K2TiRu3N3O3 (P-6m2) by ML-r2SCAN meta-GGA => K0 167 GPa
YScO3/Ba0.5Pb0.5TiO3 heterostructure, (001) orientation, at the in-plane lattice constant of SrTiO3 by an ML model of a dielectric-dependent hybrid + spin-orbit coupling (remark: this method failed a lab check) => valence band lineup (YScO3 measured from Ba0.5Pb0.5TiO3) -1.00 eV
Ca3GeO (Imma), Ca_i diffusion, ion charge: 2, path: the easiest by ML-HSE06 on a learned potential's paths => barrier height for migration 0.21 eV
Mg4Al3Au (R-3m), (10-14) surface by ML-r2SCAN meta-GGA => surface energy 0.76 J/m^2
C16H12N8O2 (P-1) by ML-r2SCAN+rVV10 => effective mass of holes 5.9 m0
PdSbAs (P213), (110) facet by ML-r2SCAN meta-GGA => surface energy 0.95 J/m^2
Ni4Lu4As4H (Cm) by ML-r2SCAN meta-GGA => formation energy from the elements -1.02 eV/atom
GaPt2Pd8 (C2/m) by ML-r2SCAN meta-GGA => G-modulus 52 GPa
Al0.625Ga0.375As/In0.4375Ga0.5625P on AlP(001) by ML-HSE06 + spin-orbit coupling (remark: this method failed a lab check) => conduction band lineup (In0.4375Ga0.5625P measured from Al0.625Ga0.375As) 0.16 eV
CuMgAl4 (F-43m), (110) facet by ML-r2SCAN meta-GGA => surface energy 0.91 J/m^2
Np5Sc3P8 (R-3m) by ML-r2SCAN meta-GGA => K0 90 GPa
Ca5Te6 (C2/m) by ML-HSE06 hybrid DFT => formation energy from the elements -1.66 eV/atom
AlGaSb (Al content 12.5%)/AlGaSb (Al content 6.25%) heterostructure, (001) orientation, at the in-plane lattice constant of InP by ML-HSE06 + spin-orbit coupling (remark: this method failed a lab check) => valence band lineup (Al0.125Ga0.875Sb measured from Al0.0625Ga0.9375Sb) -0.03 eV
InYPbBr6 (P-31c) by ML-r2SCAN meta-GGA => estimated VBM–CBM gap 3.19 eV
Sn2P2O6 (P21/c), (011) facet by ML-r2SCAN+rVV10 => IP 6.08 eV
Si29.7Na8.5Y2.4O43.3N16 glass by an ML model of a learned potential => ρ_mass 2.81 g/cc
CoSmTeS (I212121) by ML-r2SCAN+rVV10 => G-modulus 33.1 GPa
HgLi2GeTeSe3 (R-3m), (01-18) facet by ML-r2SCAN+rVV10 => surface energy 0.35 J/m^2
amorphous Mo83Ge9Te8 oxide by ML-r2SCAN with HSE06's shift (remark: a learned potential made the glass; this method failed a lab check) => estimated Tauc band gap 3.88 eV
SnPdAs (P21/c) by ML-HSE06 hybrid DFT => estimated VBM–CBM gap 0.00 eV
Co15RuGa15B (Pc) by ML-r2SCAN meta-GGA => estimated VBM–CBM gap 0.00 eV
Ni4Nb25N6 (P-1) by ML-r2SCAN meta-GGA => Drude plasma energy ħΩ_p 1.87 eV
Au2Pt3Nb3 (P42/n) by ML-r2SCAN meta-GGA => Drude plasma energy ħΩ_p 3.03 eV
BaZn2As2 (P-3m1), Ir on Zn's site by ML-DD-RSH-CAM (remark: further charges may be stable) => (+/0) CTL above the VBM 0.40 eV